Estimated by a model fitted to DFT

Fm-3m ZrN(100) on F-43m CdTe(110) by ML-predicted r2SCAN+rVV10 (remark: this method failed a lab check: work of separation) → ideal work of separation 0.9 J m⁻²
β-Mn-type Mo3Al2C(110)/orthorhombic KAs(001) junction by ML-predicted r2SCAN+rVV10 (remark: this method failed a lab check: work of separation) → ideal work of separation 1 J m⁻²
tetragonal Zr3Te(110)/cubic ZrRu(110) junction by ML-predicted r2SCAN+rVV10 → ideal work of separation 3.6 J m⁻²
Cmc21 Sr2Nb2O7(010) on P-43m Cu3NbSe4(110) by ML-predicted r2SCAN+rVV10 → ideal work of separation 0.6 J m⁻²
Fddd TiSi2(111) on Pmn21 AgCd2GaS4(100) by ML-predicted r2SCAN+rVV10 (remark: this method failed a lab check: work of separation) → ideal work of separation 1 J m⁻²
cubic SrTl(110)/cubic Cu3TaS4(110) junction by ML-predicted r2SCAN+rVV10 (remark: this method failed a lab check: work of separation) → ideal work of separation 1.5 J m⁻²
tetragonal Sn(100)/orthorhombic P(010) junction by ML-predicted r2SCAN+rVV10 (remark: this method failed a lab check: work of separation) → ideal work of separation 0.5 J m⁻²
fcc Au(111)/CsCl-type TmTl(111) junction by ML-predicted r2SCAN+rVV10 → ideal work of separation 2.6 J m⁻²